These calculated values have been blurred a little, so none is exact.

The entry for the phosphorus dopant replacing silicon at site 4 of atomic plane 2 (coordinated by 4 Si) at the interface between silicon and amorphous Pt0.50Si0.50, sample 2 records the approximate r2SCAN (Ansatz, on VASP's structure, k points: 4, spin orbit: False) segregation energy relative to the bulk as -1.03 eV.
With approximate r2SCAN (VASP, relaxed), the segregation energy relative to the bulk for the indium dopant replacing silicon at site 1 of atomic plane 2 (coordinated by 4 Si) at the interface between silicon and amorphous Ti0.50Si0.50, sample 17 is about -0.95 eV.
The segregation energy relative to the bulk for sample 19 of the Si/amorphous Ti0.50Si0.50 junction with Si replaced by In at site 1 of the film (neighbour shell of 3 Ti and 2 Si), according to approximate r2SCAN (VASP, relaxed), is -1.73 eV.
This section concerns Se for Si in the film (site 4, with 6 Ti and 1 Si as neighbours) at a contact of amorphous Ti0.50Si0.50 on Si, sample 6, whose segregation energy relative to the bulk in approximate HSE06 with spin–orbit coupling is about -2.7 eV.
For phosphorus incorporated on the silicon site surrounded by 1 Ni, 2 Ge and 2 Si (plane 2, site 4) in sample 4 of Si0.5Ge0.5 contacted with amorphous Ni0.50(Si,Ge)0.50, we find the approximate HSE06 with spin–orbit coupling segregation energy relative to the bulk to be about -1.4 eV.
The approximate r2SCAN (VASP, relaxed) data give the segregation energy relative to the bulk for the boron dopant replacing silicon at site 2 of atomic plane 5 (coordinated by 4 Si) at the interface between silicon and amorphous Ti0.50Si0.50, sample 5 as -0.34 eV.
